Estimates, from a fitted model

For each compound: ML-estimated atomic volume [Å^3]; ML-estimated formation enthalpy [eV/at.]
NpAgS2 | 21.1, -1.29
Li2UCl6 | 23.7, -2.11
PuGe3 | 19.02, -0.48
PuGa8Ta6Br11 | 24.6, -0.85
ThSbSe | 26.9, -1.47
Tb3Pa2Si6Pt6 | 18.15, -1.13
CaNpPO | 19.55, -2.40
DyThSb | 29.0, -0.94
NdH4Sr6U2O7 | 16.76, -2.41
K2ThPd3S6 | 23.6, -1.14
Pu5Pd4 | 22.7, -0.68
orthorhombic ThW2O8 (thorium(IV) tungstate) (Pbca, no. 61) | 16.42, -2.68
Nd2UO6 | 14.46, -3.69
Li3PuO2 | 11.79, -2.08
GeU | 22.8, -0.50
K3LiTh2O6 | 16.93, -2.93
ThMn4Al8 | 15.71, -0.32
Pu2Nb18Si3Ge15B12 | 14.28, -0.63
orthorhombic Th2AlB6 (Pbam, no. 55) | 12.01, -0.63
KUPO7 | 16.34, -2.79
C4H9F2Pu (P-1) | 9.52, -0.73
Zn4Pd3PaSe8 | 21.7, -0.79
ThVN2 | 12.91, -1.55
Ba4Pu3Si5 | 29.5, -0.59
ThMn2Al10 | 16.55, -0.28
B2Th | 13.62, -0.72
Na12UMnO20 | 13.75, -1.61
BaFe16U2O8F10 | 12.42, -2.00
GdUB3 | 13.42, -0.63
Ag3Mg2PaO6 | 13.35, -2.16
Th2SiMo2Se4O20 | 14.24, -2.07
Th3Zr3GaSe11 | 24.6, -1.72